rhombohedral NaScTi2O6 (R-3) by ML-r2SCAN+rVV10 → CBM effective mass 4.8 m0
In0.5Ga0.5As0.9375Sb0.0625/Al0.3125Ga0.6875P0.6875Sb0.3125 heterostructure, strained to InP (001) by ML-HSE06 + SOC (remark: this method failed a lab check) → barrier height for electrons going from the first layer to the second layer 0.61 eV
monoclinic Tl3Sc5O12 (Pm) by ML-HSE06, on the structure from HSEsol → high-frequency dielectric constant (HSE06) 4.71
orthorhombic Cs2ScTe3 (Cmcm) by ML-HSE06 → predicted band gap 0.00 eV